ML estimates for real and hypothetical materials (not simulated directly)

ML-r2SCAN meta-GGA run on Gd2AuAl6Ge4 (space group R-3m, No. 166) finished: B = 85 GPa
ML-r2SCAN meta-GGA run on CaHg3Ru4O12 (space group Im-3, No. 204) finished: B = 210 GPa
ML-r2SCAN meta-GGA run on Ti4SbRu5 (space group P4/mmm, No. 123) finished: B = 227 GPa
ML-r2SCAN meta-GGA run on Cd3Cu4Ge2 (space group P-62m, No. 189) finished: B = 92 GPa
ML-r2SCAN meta-GGA run on Zr6RuSi2 (space group P-62m, No. 189) finished: B = 125 GPa
ML-r2SCAN meta-GGA run on Mg2NbNi3Sb3 (space group Cc, No. 9) finished: B = 113 GPa
ML-r2SCAN meta-GGA run on La3ZnIn2Ga3Ag3 (space group I-4m2) finished: B = 68 GPa
ML-r2SCAN meta-GGA run on LaCu2Sn5 (space group Immm, No. 71) finished: B = 65 GPa
ML-r2SCAN meta-GGA run on TaCu2Zn3 (space group P4/mmm, No. 123) finished: B = 149 GPa
ML-r2SCAN+rVV10 run on SrYAuSe2S (space group Cmcm, No. 63) finished: B = 57 GPa
ML-r2SCAN meta-GGA run on HoMn2Ge2 (space group I4/mmm, No. 139) finished: B = 87 GPa
ML-r2SCAN meta-GGA run on Nb2Mn (space group I4/mmm, No. 139) finished: B = 211 GPa
ML-r2SCAN meta-GGA run on IrRh7 (space group Fm-3m, No. 225) finished: B = 298 GPa
ML-r2SCAN meta-GGA run on Zn2Bi2Te4O13 (space group Pbam, No. 55) finished: B = 49 GPa
ML-r2SCAN meta-GGA run on BGa2N3 (space group Cmc21, No. 36) finished: B = 229 GPa
ML-r2SCAN meta-GGA run on YSc2SiN (space group P4/mmm, No. 123) finished: B = 116 GPa
ML-r2SCAN meta-GGA run on Y3Rh2Cu9 (space group Immm, No. 71) finished: B = 122 GPa
ML-r2SCAN meta-GGA run on Y6Si2SeS3 (space group C2/m, No. 12) finished: B = 81 GPa
ML-r2SCAN meta-GGA run on Ba7CaY8Si16Au16 (space group Pm) finished: B = 74 GPa
ML-r2SCAN+U run on NiCo2SnO6 (space group P1, No. 1) finished: B = 205 GPa
ML-r2SCAN meta-GGA run on Ti7AgIrS14 (space group C2/m) finished: B = 51 GPa
ML-r2SCAN meta-GGA run on BaSrCd2P2 (space group Cm) finished: B = 45 GPa
ML-r2SCAN meta-GGA run on V3Cr2Sc6 (space group P21/c, No. 14) finished: B = 68 GPa
ML-r2SCAN meta-GGA run on GdGePt8Au2 (space group P-31m) finished: B = 192 GPa
ML-r2SCAN meta-GGA run on CaSnSiMo2 (space group I4mm, No. 107) finished: B = 110 GPa
ML-r2SCAN meta-GGA run on Li16Re7WBr8 (space group Cmce, No. 64) finished: B = 33 GPa
ML-r2SCAN meta-GGA run on CaSF6 (space group C2, No. 5) finished: B = 15 GPa
ML-r2SCAN meta-GGA run on TiMn4In3 (space group P4/mmm) finished: B = 73 GPa
ML-r2SCAN meta-GGA run on CdBeS2 (space group Pmc21, No. 26) finished: B = 74 GPa
ML-r2SCAN meta-GGA run on AgCeSc2 (space group Cmcm) finished: B = 53 GPa
ML-r2SCAN meta-GGA run on Hf4InGaPt2 (space group P-6m2, No. 187) finished: B = 144 GPa
ML-r2SCAN meta-GGA run on Zr2TiInCo2Rh2 (space group R3m, No. 160) finished: B = 160 GPa